Learned estimates of DFT results for materials that may not exist (not calculations).

| formula | symmetry | system | method | work function [eV] |
|---|---|---|---|---|
| rhombohedral AgCo3Y2 | R-3m, No. 166 | (0001) surface | ML-DFT (r2SCAN) | 3.00 |